Neural-network predictions for materials that may not exist (not calculations)

When amorphous S24Se52Si24 is calculated with ML-r2SCAN (remark: a learned potential made the glass), the static relative permittivity is 5.42.

We ran ML-HSE06 on Cu6RbCs4SbS7 (1 0 0) (space group C2/m) (from the bulk band edges) and found that its ionization potential is 3.25 eV.

We ran ML-r2SCAN with hybrid band edges on B2Hf2O7 in contact with gallium phosphide (remark: a learned potential made the glass; this method failed a lab check) and found that its conduction band discontinuity ΔEc (positive if higher in B2Hf2O7) is 2.18 eV.

We ran ML-r2SCAN+rVV10 on monolayer SnSe2 on Bi(0001) and found that its unrelaxed separation energy per unit area is 0.37 J/m².

We ran ML-r2SCAN on AgPd7Si2 (space group I4/mmm) and found that its plasma energy ħω_p is 4.87 eV.

When amorphous BaSiOxNy (Ba:Si = 51:49, O:N = 84:16) is calculated with ML-r2SCAN (remark: a learned potential made the glass), the estimated band gap including tail states is 3.11 eV.

We ran ML-r2SCAN+rVV10 with HSE06 band edges on a TmTl(111) [Pm-3m] contact on lead selenide (100) [Fm-3m] (remark: this method failed a lab check; 4f levels left out) and found that its ΦBn is -0.26 eV.

When C2HO2Cl3 (space group P21/c) is calculated with ML-DD-RSH-CAM, the estimated bandgap is 8.84 eV.

When CuLaSb2 (space group P4/nmm) is calculated with ML-r2SCAN, the mean linear CTE at 300 K is 15.4 10⁻⁶/K.

When amorphous SiYOxNy (Si:Y = 55:45, O:N = 66:34) is calculated with ML-r2SCAN (remark: a learned potential made the glass), the ΔEf is -2.65 eV per atom.

When MgSeO4 (magnesium selenate) (space group C2/c) is calculated with ML-r2SCAN, averaged at 300 K, over all directions, the ⟨mh*⟩ is 3.9 m_0.

We ran ML-r2SCAN+rVV10 on K3Al2Sb3 (space group Cmcm) and found that its hole effective mass mh* is 0.66 m_0.